Estimates, from a fitted model

For each compound: ML-estimated energy gap [eV]; ML-estimated enthalpy of formation [eV/at.]; ML-estimated melting point [K]; ML-estimated highest Raman-active frequency [meV]
As2Br3Pd4: 1.5, -0.48, 792, 33.0
BaLi2Sn0.94Si0.06Se4: 2.2, -1.31, 1204, 47.7
KGaTe2: 1.6, -0.82, 1040, 28.2
Cu1.9Ni0.1O: 2.4, -0.62, 1471, 77.3
Mg0.32Mn0.68TiN2: 1.2, -1.32, 1969, 82.7
Ag2Ba0.89Eu0.11GeSe4: 1.6, -0.82, 1145, 34.8
Na3GeIn3Se8: 2.4, -0.83, 938, 36.8
Mo2O7Pr2 (No. 227): 0.28, -2.84, 1928, 88.0
Rb2Te0.96Se0.04: 2.8, -1.20, 1048, 11.1
Ba0.99Cd0.01GeS3: 3.0, -1.36, 1246, 55.8
BaCd2S3: 2.8, -1.34, 1448, 36.6
Lu1.88Y0.12Si2O7: 7.2, -3.56, 2227, 134
Bi12Pb0.1Ge0.9O20: 3.2, -1.33, 1183, 87.3
CuN2.91Ni0.09: 3.4, 0.69, 472, 247
ordered W0.25Mo0.75S2: 2.0, -0.96, 1526, 58.0
CsSn0.24Ge0.76Br3: 2.3, -1.30, 693, 25.3